Machine-learning estimates, not calculations

## Im-3m Li(100) on Fm-3m Ar(100)
surrogate r2SCAN+rVV10 results
remark: this method failed a lab check: work of separation
work of interfacial separation: 0.09 J m-2

## Fm-3m VN(100) on Pnnm CuSe2(101)
surrogate r2SCAN+rVV10 results
work of interfacial separation: 1.22 J m-2

## P63/m Nb3S4(10-10) on I4/mcm W5Si3(100)
surrogate r2SCAN+rVV10 results
work of interfacial separation: 2.12 J m-2

## LiGa(100) covered by NdGa2(0001)
surrogate r2SCAN+rVV10 results
work of interfacial separation: 1.91 J m-2

## Be(0001) covered by BaAg2(011)
surrogate r2SCAN+rVV10 results
work of interfacial separation: 1.7 J m-2

## P21/m MoTe2(001) on Fm-3m Ni(110)
surrogate r2SCAN+rVV10 results
work of interfacial separation: 1.76 J m-2

## film of Au(111) on CeO2(111)
surrogate r2SCAN+rVV10 results
remark: this method failed a lab check: a work of adhesion's change between two substrates
work of separation (WoS): 0.67 J m-2

## RuAl(100) covered by cubic TaN(100)
surrogate r2SCAN+rVV10 results
work of interfacial separation: 5.59 J m-2

## MgS(100) covered by V6C5(0001)
surrogate r2SCAN+rVV10 results
remark: this method failed a lab check: work of separation
work of interfacial separation: 0.89 J m-2

## SmSI(0001) covered by Zn(10-10)
surrogate r2SCAN+rVV10 results
remark: this method failed a lab check: work of separation
work of interfacial separation: 0.35 J m-2

## Fd-3m LaRh2(111) on R-3 NaBiO3(0001)
surrogate r2SCAN+rVV10 results
remark: this method failed a lab check: work of separation
work of interfacial separation: 4.26 J m-2

## NaCl(100) covered by BaSnO3(100)
surrogate r2SCAN+rVV10 results
work of interfacial separation: 1.03 J m-2

## HfSe2(0001) covered by VTc(111)
surrogate r2SCAN+rVV10 results
remark: this method failed a lab check: work of separation
work of interfacial separation: 1.46 J m-2

## KAuO2(001) covered by Ta3B2(110)
surrogate r2SCAN+rVV10 results
remark: this method failed a lab check: work of separation
work of interfacial separation: 0.44 J m-2

## Ti(10-10) covered by Ta2C(10-10)
surrogate r2SCAN+rVV10 results
work of interfacial separation: 6.65 J m-2

## GaF3(10-14) covered by V2C(110)
surrogate r2SCAN+rVV10 results
remark: this method failed a lab check: work of separation
work of interfacial separation: 3.01 J m-2

## Pb(001) on B-ended YB2(0001) (aluminium diboride structure)
surrogate r2SCAN+rVV10 results
remark: this method has passed no lab check, and failed one on pairs that react
work of separation (WoS): 2.2 J m-2

## C2/c ZrMo2O8(20-1) on P-3m1 MgBr2(0001)
surrogate r2SCAN+rVV10 results
work of interfacial separation: 0.18 J m-2

## Os(10-10) covered by LaCu2(0001)
surrogate r2SCAN+rVV10 results
work of interfacial separation: 3.86 J m-2

## LaTaO4(001) covered by Al(111)
surrogate r2SCAN+rVV10 results
remark: this method failed a lab check: work of separation
work of interfacial separation: 0.76 J m-2

## ScTe(10-10) covered by Sr(10-10)
surrogate r2SCAN+rVV10 results
work of interfacial separation: 0.83 J m-2

## LaOCl(001) covered by CoPt(101)
surrogate r2SCAN+rVV10 results
remark: this method failed a lab check: work of separation
work of interfacial separation: 0.47 J m-2

## ThNi2(10-11) covered by MnPd(101)
surrogate r2SCAN+rVV10 results
work of interfacial separation: 3.42 J m-2

## FePd(001) covered by TaC(100)
surrogate r2SCAN+rVV10 results
work of interfacial separation: 3.99 J m-2

## Pm-3m NbO(100) on Pm-3m PbTiO3(100)
surrogate r2SCAN+rVV10 results
remark: this method failed a lab check: work of separation
work of interfacial separation: 3.01 J m-2

## ThCu2P2(0001) covered by Na2Se(111)
surrogate r2SCAN+rVV10 results
work of interfacial separation: 0.48 J m-2

## SrMg2As2(10-11) covered by HfRu(110)
surrogate r2SCAN+rVV10 results
remark: this method failed a lab check: work of separation
work of interfacial separation: 1.38 J m-2

## film of Ni(111) on KCl(001)
surrogate r2SCAN+rVV10 results
remark: this method failed a lab check: a work of adhesion's change between two substrates
work of separation (WoS): 0.45 J m-2

## SrMg2Sb2(0001) covered by BaMg2Bi2(0001)
surrogate r2SCAN+rVV10 results
work of interfacial separation: 1.32 J m-2

## WC(10-10) covered by AuSn(10-11)
surrogate r2SCAN+rVV10 results
work of interfacial separation: 2.08 J m-2

## NbO(100) covered by Y3Ge5(010)
surrogate r2SCAN+rVV10 results
work of interfacial separation: 2.51 J m-2

## ZnGeN2(010) covered by MgSc2S4(100)
surrogate r2SCAN+rVV10 results
work of interfacial separation: 1.34 J m-2